Estimates from a network trained on simulations (not calculations).

Calculations on the chromium monoboride–AlGaAs₂ (001) interface with ML-r2SCAN meta-GGA yield a specific interface energy γi of 2.3 J/m^2.

With ML-r2SCAN meta-GGA, we obtain for Nb3Pt on Cd2SeTe(110) a specific interface energy γi of 1.0 J/m^2.

Calculations on the lutetium diboride–InGaP₂ (001) interface with ML-r2SCAN meta-GGA yield a specific interface energy γi of 0.5 J/m^2.

With ML-r2SCAN meta-GGA, we obtain for the samarium–zinc oxide (10-10) interface a specific interface energy γi of -6.8 J/m^2.

Calculations on the YIn₃–zinc selenide (001) interface with ML-r2SCAN meta-GGA yield a specific interface energy γi of -0.5 J/m^2.

Calculations on the Nb₃Te–AlGaSb₂ (110) interface with ML-r2SCAN meta-GGA yield a specific interface energy γi of 0.7 J/m^2.

Calculations on the titanium trialuminide–zinc oxide (0001) interface with ML-r2SCAN meta-GGA yield a specific interface energy γi of -3.6 J/m^2.

Calculations on the iron tetraboride–F-terminated diamond (110) interface with ML-r2SCAN meta-GGA yield a specific interface energy γi of -2.5 J/m^2.